# Predictions of a model fitted to DFT (not calculations)

When Ba$_{3}$CaGe$_{8}$ [R3m] is calculated with ML-DFT (r2SCAN), the compression modulus is 44.2 GPa. We ran ML-r²SCAN+rVV10 with HSE06 band edges on TiN(100) on top of Zr$_{3}$GeO$_{8}$(101) (remark: this method failed a lab check) and found that its n-type barrier height is 1.39 eV. We ran ML-DFT (r2SCAN) on a solid solution of beryllium in tungsten at a temperature of 900 K and found that its grain-boundary segregation free energy ΔG$_{seg}$ is -1.81 eV. We ran ML-HSE06+SOC on In$_{0.3125}$Ga$_{0.6875}$As/In$_{0.625}$Al$_{0.375}$As on a (001) In$_{0.6875}$Ga$_{0.3125}$As substrate (remark: this method failed a lab check) and found that its conduction band offset of the second layer with respect to the first layer is 0.35 eV.